Surrogate-model predictions

P63/mmc PtSb(10-11) on P63/mmc Mo2GaC(10-10) by ML-predicted r²SCAN+rVV10 → separation work 1.82 J m-2
Ti2O(0001) [P-3m1]/TiGa3(112) [I4/mmm] by ML-predicted r²SCAN+rVV10 → separation work 3.72 J m-2
AuI(001) [P42/ncm]/Ga4GeO8(001) [C2/m] by ML-predicted r²SCAN+rVV10 → separation work 0.29 J m-2
LiC(011) [Immm]/Pr2O2Se(01-11) [P-3m1] by ML-predicted r²SCAN+rVV10 → separation work 0.72 J m-2